Estimates for ideal, clean interfaces

estimated r²SCAN+rVV10 gives Bi(0001) (R-3m) grown on Cu(110) (Fm-3m) a work of separation of 1.2 J m-2.
estimated r²SCAN+rVV10 predicts that RhTe(10-10) (P6_3/mmc) grown on BaTiO3(100) (P4mm) (remark: this method failed a lab check: work of separation) has a work of separation of 0.48 J m-2.
estimated r²SCAN+rVV10 gives Hf3Ge(100) (P4_2/n) grown on Mg(10-10) (P6_3/mmc) a work of separation of 2.23 J m-2.
estimated r²SCAN+rVV10 predicts that Ta4N5(001) (I4/m) grown on W(100) (Pm-3n) has a work of separation of 4.78 J m-2.